{"formula": "Ni(111)/single-layer antimonene contact", "xc": "ML-r2SCAN+rVV10 with HSE06 band edges", "remark": "this method failed a lab check", "Ec − EF at the interface [eV]": 0.89}